Estimates for ideal, clean interfaces

surrogate r2SCAN+rVV10 run on ditungsten carbide (101) (Pbcn) grown on potassium hexachlorostannate (111) (Fm-3m) (remark: this method failed a lab check: work of separation) finished: ideal work of separation (W_sep) = 1.75 J/m^2
surrogate r2SCAN+rVV10 run on Pm-3m ScAl3(110) on I-42d MgGeAs2(110) (remark: this method failed a lab check: work of separation) finished: ideal work of separation (W_sep) = 1.64 J/m^2
surrogate r2SCAN+rVV10 run on cobalt (111) (Fm-3m) grown on CaZn2As2 (0001) (P-3m1) (remark: this method failed a lab check: work of separation) finished: ideal work of separation (W_sep) = 1.85 J/m^2
surrogate r2SCAN+rVV10 run on Pm-3n V3Si(100) on Pm-3m Sr3BiN(100) (remark: this method failed a lab check: work of separation) finished: ideal work of separation (W_sep) = 2.08 J/m^2
surrogate r2SCAN+rVV10 run on Pm-3m CoGa(110) on R-3m KLaTe2(10-14) (remark: this method failed a lab check: work of separation) finished: ideal work of separation (W_sep) = 0.81 J/m^2
surrogate r2SCAN+rVV10 run on yttrium tetraboride (100) (P4/mbm) grown on lanthanum oxide (01-11) (P-3m1) (remark: this method failed a lab check: work of separation) finished: ideal work of separation (W_sep) = 1.49 J/m^2
surrogate r2SCAN+rVV10 run on PrMg (110) (Pm-3m) grown on LaZn (110) (Pm-3m) finished: ideal work of separation (W_sep) = 1.9 J/m^2
surrogate r2SCAN+rVV10 run on actinium (111) (Fm-3m) grown on Ge4As2Te7 (0001) (R-3m) (remark: this method failed a lab check: work of separation) finished: ideal work of separation (W_sep) = 1.69 J/m^2
surrogate r2SCAN+rVV10 run on yttrium disilicide (001) (I41/amd) grown on titanium monoxide (201) (C2/m) finished: ideal work of separation (W_sep) = 2.42 J/m^2
surrogate r2SCAN+rVV10 run on P-31c Ti6O(0001) on Pm-3m HoHg(111) finished: ideal work of separation (W_sep) = 3.09 J/m^2
surrogate r2SCAN+rVV10 run on NdZn (110) (Pm-3m) grown on titanium monosilicide (210) (Pnma) finished: ideal work of separation (W_sep) = 2.21 J/m^2
surrogate r2SCAN+rVV10 run on Im-3m W(100) on I-4 BAsO4(100) (remark: this method failed a lab check: work of separation) finished: ideal work of separation (W_sep) = 3.24 J/m^2
surrogate r2SCAN+rVV10 run on P63/mmc Hf3Al3C5(0001) on Fm-3m CaS(100) (remark: this method failed a lab check: work of separation) finished: ideal work of separation (W_sep) = 0.88 J/m^2
surrogate r2SCAN+rVV10 run on Ti5Al2C3 (0001) (R-3m) grown on TiRe (100) (Pm-3m) finished: ideal work of separation (W_sep) = 5.11 J/m^2
surrogate r2SCAN+rVV10 run on tantalum dioxide (100) (P42/mnm) grown on tungsten disulfide (0001) (P63/mmc) (remark: this method failed a lab check: work of separation) finished: ideal work of separation (W_sep) = 0.23 J/m^2
surrogate r2SCAN+rVV10 run on Fm-3m YH2(110) on C2/c LaNbO4(010) (remark: this method failed a lab check: work of separation) finished: ideal work of separation (W_sep) = 1.38 J/m^2
surrogate r2SCAN+rVV10 run on Fe3Al2Si4 (021) (Cmcm) grown on Mn2Au (001) (I4/mmm) finished: ideal work of separation (W_sep) = 3.45 J/m^2
surrogate r2SCAN+rVV10 run on calcium (111) (Fm-3m) grown on InGaO3 (10-12) (P63/mmc) (remark: this method failed a lab check: work of separation) finished: ideal work of separation (W_sep) = 3.33 J/m^2
surrogate r2SCAN+rVV10 run on YNiBi (110) (F-43m) grown on lead selenide (100) (Fm-3m) finished: ideal work of separation (W_sep) = 1.13 J/m^2
surrogate r2SCAN+rVV10 run on LiTl (110) (Pm-3m) grown on zinc cyanamide (110) (I-42d) (remark: this method failed a lab check: work of separation) finished: ideal work of separation (W_sep) = 0.93 J/m^2
surrogate r2SCAN+rVV10 run on Ir(001) on Hf-ended SrHfO3(010) (orthorhombic perovskite structure) (remark: this method failed a lab check: a work of adhesion's change between two substrates) finished: separation work = 1.8 J/m^2
surrogate r2SCAN+rVV10 run on molybdenum diphosphide (111) (Cmc21) grown on CaMg2As2 (0001) (P-3m1) (remark: this method failed a lab check: work of separation) finished: ideal work of separation (W_sep) = 1.12 J/m^2
surrogate r2SCAN+rVV10 run on P4/mmm Ba2Nb5O9(001) on Fm-3m Fe3Si(111) finished: ideal work of separation (W_sep) = 2.11 J/m^2
surrogate r2SCAN+rVV10 run on tetrairon nitride (100) (Pm-3m) grown on copper (100) (Fm-3m) finished: ideal work of separation (W_sep) = 3.42 J/m^2